Estimates, from a fitted model

# ML-estimated band gap [eV]; ML-estimated average atomic volume [Å³ per atom]; ML-estimated ΔH_f [eV/atom]
Ge$_{0.06}$Sr$_{0.94}$Te$_{0.9}$S$_{0.1}$ = 2.82, 35.3, -1.86
PrRb$_2$Cl$_5$ = 6.29, 30.7, -2.52
Cs$_4$Ca$_{0.1}$Pb$_{0.9}$O$_4$ = 2.18, 25.9, -1.47
SnNF = 2.63, 13.29, -1.10
Sb$_2$Te$_{0.29}$Se$_{2.71}$ [No. 166] = 0.58, 27.4, -0.23
ZnMn$_2$O$_8$ = 1.83, 14.28, -1.17
Eu1 Gd1 Ge1 S4 = 1.98, 23.6, -1.71
TlFe(SO4)2 = 2.50, 13.88, -1.55
Ba2Gd0.95Pr0.05ErTe5 = 1.26, 35.6, -1.78
CuAl$_{0.95}$In$_{0.05}$Te$_2$ = 2.06, 27.1, -0.46
Ni11P6O26 = 4.77, 10.45, -1.94
La$_8$Sb$_2$O$_{15}$ = 3.57, 16.86, -3.28
V$_2$KN$_3$O$_{13}$ = 2.62, 13.50, -1.09
Zn$_5$Ca$_4$Na$_3$P$_7$ = 1.67, 20.6, -0.84
AuSBr = 1.88, 26.0, -0.11
Gd(LaO2)3 = 5.28, 16.93, -3.75